# Properties predicted by machine learning for real and hypothetical materials (not calculations)

Compound & Space group & System & Method & Remark & Result \\
\hline
monoclinic CaVAu₂O₆ & C2/c & - & ML-r²SCAN+U & - & shear modulus μ 24 GPa \\
Y7Zr3Ge4PC3 & P41212 & - & ML-r²SCAN+rVV10 & - & incompressibility 105 GPa \\
tetragonal K₃Eu₂I₂Br₅ & I4/mmm & - & ML-HSE & - & predicted band gap 3.1 eV \\
trigonal Ge₂SeS₃ & P3m1 & - & ML-r²SCAN+D4 & - & shear modulus μ 22 GPa \\
amorphous Sb71Al20Ca9 oxide & - & - & ML-r²SCAN & a learned potential made the glass & E_form -2.1 eV/atom \\
amorphous SiO₂/HfO₂ interface modified by an oxide layer of 75 at.% Gd and 25 at.% Na on a cation basis & - & - & ML-r²SCAN & a learned potential made the glass; this method failed a lab check; the HfO2 is largely crystalline & threshold voltage shift -0.85 V \\
Mg3Al2As4 & P-3m1 & - & ML-HSE & - & predicted band gap 0.8 eV \\
KRb2Li15C18O36 & Pmm2 & (111) surface & ML-r²SCAN+rVV10 & - & ionization potential (IP) 5.4 eV \\
Bi(0001)/NaF(110) (rock salt type) interface & - & - & ML-r²SCAN+rVV10 with HSE06 band edges & - & Schottky barrier Φn 4.2 eV \\
tetragonal Mg₂SiO₄ (110) surface & P4₁22 & from the bulk band edges & ML-HSE & - & ionization potential (IP) 7.3 eV \\
orthorhombic Al₂SiGe₂Pd₂Pt₃ (100) surface & Pnma & - & ML-r²SCAN & - & electron work function 4.7 eV \\
monoclinic Ta₄Sb & P2₁/c & - & ML-r²SCAN & - & predicted band gap 0.0 eV \\
amorphous Ti₀.₂₈Ge₀.₀₉Se₀.₆₃ & - & - & ML-r²SCAN+rVV10 & a learned potential made the glass & mass density (ρ) 4.3 g/cm^3 \\
orthorhombic KLi₂As (001) surface & Pmmn & from the bulk band edges & ML-r²SCAN & - & ionization potential (IP) 1.7 eV \\
monoclinic Mo₂O₃(PO₄)₂ & Cm & - & ML-r²SCAN+U & - & static dielectric constant ε0 10 \\
BeAlP & F-43m & (110) surface & ML-BEEF-vdW, on RPBE's structures & - & ΔE_CO* (BEEF-vdW) -0.7 eV \\
CaF₂(111)/cubic CdSe(110) heterointerface & - & - & ML-r²SCAN+rVV10 with HSE06 band edges & - & barrier height for holes going from CaF₂ to CdSe -4.1 eV \\
amorphous Si₀.₇₄Al₀.₁₉Zr₀.₀₇O₁.₉₀₅ & - & - & ML-r²SCAN & a learned potential made the glass & static dielectric constant ε0 4.8 \\
rhombohedral MgZnTe₂ & R3m & interchange of one Zn atom and one Mg atom, charge: 0 & ML-r²SCAN+rVV10 & - & antisite pair formation energy (nearby sites) -0.1 eV \\
rhombohedral La₈As₃PS₄ & R3̄m & - & ML-HSE & - & predicted band gap 0.0 eV \\
orthorhombic La₅Fe₂Te₂ (011) surface & Cmce & - & ML-r²SCAN+rVV10 & - & surface energy 0.8 J m-2 \\
NbCo2 on Cd2SeTe(001) & - & - & ML-r²SCAN with HSE06 band edges & this method failed a lab check & Schottky barrier Φn 0.1 eV \\
P-3m1 TiTe2(0001) on R-3m CuRhO2(01-12) & - & - & ML-r²SCAN+rVV10 with HSE06 band edges & this method failed a lab check & Schottky barrier Φn 1.3 eV \\
monoclinic La₂ZnTiO₆ & P2₁/c & V_O & ML-r²SCAN with HSE06 band edges & further charges may be stable & (+/0) donor level above the valence band 3.3 eV \\